Provenance: each value below was estimated by a machine-learned model emulating the named method, and none was calculated or measured. Some random noise has been added.

This section concerns a niobium–palladium defect pair (Nb_Si–Pd_i) in zinc-blende SiGe (alloy with ordered site occupancy), whose association energy for neutral defects (> 0 is attractive) in estimated HSE06 is 0.5 eV.
[estimated HSE06] The binding energy (positive if they attract) (between neutral defects) for a complex of the Cr interstitial and the S interstitial (Cr_i–S_i) in diamond cubic Si (Fd-3m) is about 0.78 eV.
The value we adopt for the estimated HSE06 binding energy (positive if they attract) (between neutral defects) of substitutional La neighboring a vacancy in Si is about 3.60 eV.
For the Co(Ge)-Ta(Ge) associate in zinc-blende SiGe (an ordered alloy), estimated HSE06 gives the association energy for neutral defects (isolated defects minus complex) as 2.19 eV.
The estimated HSE06 E_b for neutral defects (energy released on pairing) for an interstitial F atom neighboring an interstitial vanadium atom in diamond-cubic germanium is about 1.25 eV.
With exchange and correlation described by estimated HSE06, the E_bind (positive if bound) for neutral defects for Ga substituting for Si adjacent to Ag in an interstitial position (Ga_Si–Agᵢ) in zinc-blende Si₀.₅Ge₀.₅ (an ordered alloy) is about 1.5 eV.
Turning to Fe on Si's site next to interstitial Ag in zinc-blende SiGe (F-43m, an ordered alloy), the estimated HSE06 Eb (positive if bound) for neutral pair from neutral constituents amounts to 1.86 eV.
Estimated HSE06 | a defect pair of a B interstitial and a Cl interstitial in silicon | association energy (positive if bound) for neutral pair from neutral constituents | about 1.4 eV
Using estimated HSE06, we find that the pair binding energy (energy cost of separating the pair) for neutral defects for Br on Ge's site next to interstitial Ag in diamond-cubic Ge (Fd-3m) is 1.7 eV.
